Estimates, from a fitted model

Columns: ML-estimated relative permittivity; ML-estimated highest zone-centre phonon frequency [cm⁻¹]; ML-estimated band gap [eV]; ML-estimated θ_D [K]
KP₄O₈ = 5.8, 1236, 5.9, 317
Er₄Zn₂Sb₄Te₃Se₁₁ = 29.7, 233, 0.9, 202
RbNaCu₃Se₃O₁₃ = 8.0, 932, 2.5, 308
CeGa₅ClO₁₁ = 12.8, 890, 3.2, 426
Er₀.₅Cu₀.₅MnO₃ = 16.5, 687, 1.1, 471
Sn₂C₄H₁₂Br₂O = 6.0, 2978, 3.7, 196
Be₀.₃₆Mg₀.₆₄O (Fm3̄m, #225) = 9.8, 739, 8.2, 949
BaNb₂Pr₂O₉ (I4/mmm, #139) = 55, 841, 3.7, 403
CaAl₄Sb₂O₁₂ = 11.8, 868, 5.4, 663
Al₀.₅Sc₀.₅N = 20.1, 741, 3.7, 774
PbTi0.8Sn0.2O3 = 195, 788, 3.7, 307
Ba₅V₂.₉₅Nb₁.₀₅O₁₅ = 12.8, 930, 3.3, 329
Y₀.₂₆Hf₀.₇₄O₁.₉₄₃ = 19.1, 782, 5.4, 467
ZnGa₀.₄₄Cr₀.₅₆O₂ = 9.2, 705, 2.7, 407
Sr₂InGaO₅ = 12.9, 727, 3.7, 384
Mg₄V₀.₉₂P₀.₀₈O₅ = 9.7, 567, 3.4, 831
GeO₃ = 5.9, 1051, 4.4, 364
Ca₅Nb₂Ta₂O₁₅ = 34.0, 888, 4.0, 486
Na₂Ba₃Si₃Cl₂O₁₅ = 8.0, 1103, 6.2, 368
Gd3O8Tc = 19.6, 805, 2.2, 377
CaMo₀.₁O₄W₀.₉ = 10.7, 925, 4.5, 342
Ba₂Ca₂N₂O = 39.2, 527, 1.7, 295
Na₈Zr₃Nb₂Ge₃O₂₁ = 12.3, 883, 4.4, 448
YLa₂BrO₄ = 16.9, 563, 5.0, 323
GdTiSbO₆ = 20.1, 764, 3.5, 461
BaMn(SeO₃)₂ = 9.9, 824, 3.8, 272
CaNb4O11 = 40.7, 895, 3.7, 452
NaErSe2O8 = 9.4, 927, 4.8, 355
Na₂SF₈ = 4.67, 907, 8.1, 244
Sr₂LaSbS₆ = 20.3, 354, 1.9, 263
Cs₂InCl₅ = 6.6, 315, 4.8, 132
Pb₀.₅Sn₀.₅Se = 181, 67.0, 0.23, 184